KSbO3/CaSnO3 on LaGaO3(001) by an ML model of a dielectric-dependent hybrid + SOC (remark: this method failed a lab check) -> hole barrier from the first layer into the second 0.28 eV
β-Al1.25In0.25Ga0.5O3/β-(AlxGa1−x)2O3 (x = 0.375) on β-Al0.25In0.25Ga1.5O3(001) by an ML model of a dielectric-dependent hybrid + SOC (remark: this method failed a lab check) -> hole barrier from the first layer into the second -0.17 eV
β-Al0.75In0.5Ga0.75O3/β-(AlxIn1−x)2O3 (x = 0.75) on β-AlIn0.25Ga0.75O3(−201) by an ML model of a dielectric-dependent hybrid + SOC (remark: this method failed a lab check) -> hole barrier from the first layer into the second 0.36 eV
PbSnO3/LaScO3 on BaSn0.5Ge0.5O3(001) by an ML model of a dielectric-dependent hybrid + SOC (remark: this method failed a lab check) -> hole barrier from the first layer into the second 0.49 eV
BaSnxTi1−xO3 (x = 0.25)/lead titanate on NdGaO3(001) by an ML model of a dielectric-dependent hybrid + SOC (remark: this method failed a lab check) -> hole barrier from the first layer into the second -1.29 eV
β-(AlxGa1−x)2O3 (x = 0.375)/β-Al0.75In0.5Ga0.75O3 on β-Al0.75In0.5Ga0.75O3(001) by an ML model of a dielectric-dependent hybrid + SOC (remark: this method failed a lab check) -> hole barrier from the first layer into the second -0.05 eV
PbZrxTi1−xO3 (x = 0.5)/BaxPb1−xSnO3 (x = 0.5) on Ba0.5Ca0.5SnO3(001) by an ML model of a dielectric-dependent hybrid + SOC (remark: this method failed a lab check) -> hole barrier from the first layer into the second 0.97 eV
β-In0.25Ga1.75O3/β-Al1.5Ga0.5O3 on β-Ga2O3(−201) by an ML model of a dielectric-dependent hybrid + SOC (remark: this method failed a lab check) -> hole barrier from the first layer into the second 0.50 eV